Learned estimates of DFT results for known or invented materials (not calculations):

ML-r²SCAN run on RuIr2 (Immm), (110) surface finished: E_vac − EF = 5.32 eV
ML-r2SCAN+rVV10 with HSE06 band edges run on rhombohedral CaSnO3(10-14)/trigonal SiO2(01-11) interface finished: band offset VBM(CaSnO3) − VBM(SiO2) = 0.87 eV
ML-r²SCAN run on Y2Ru2Si2C(001) surface (C2/m) finished: E_vac − EF = 3.12 eV
ML-r²SCAN run on LiCaGa3O5 (P6_3mc) finished: enthalpy of formation = -2.20 eV atom⁻¹
ML-r²SCAN run on Y3Pt7Cu2 (R-3m) finished: Drude plasma energy ħΩ_p = 3.05 eV
ML-r²SCAN run on V3Mg gate on a-HfSiO4 (remark: a learned potential made the glass; this method failed a lab check) finished: Φm,eff = 3.76 eV
ML-r2SCAN+rVV10 with HSE06 band edges run on hexagonal ZnO(11-20)/orthorhombic PbO(100) interface finished: band offset VBM(ZnO) − VBM(PbO) = -0.62 eV
ML-r²SCAN run on Y3SiIn3Ge2 (P-62m) finished: enthalpy of formation = -0.62 eV atom⁻¹
ML-HSE06 with spin–orbit coupling run on GaP/Al0.6875Ga0.3125As0.4375P0.5625 interface grown on InP(110) (remark: this method failed a lab check) finished: band offset VBM(GaP) − VBM(Al0.6875Ga0.3125As0.4375P0.5625) = 0.24 eV
ML-r2SCAN with HSE06's shift run on amorphous Ir58La42 oxide (remark: a learned potential made the glass; this method failed a lab check) finished: predicted optical band gap (Tauc) = 3.67 eV
ML-r²SCAN run on Y12Hf7Ge14C (I4) finished: direction-averaged coefficient of linear thermal expansion (CLTE) at 300 K = 9.7 ppm/K
ML-r²SCAN run on SrTiV2TeO10 (P1) finished: electronic contribution to the dielectric constant = 4.50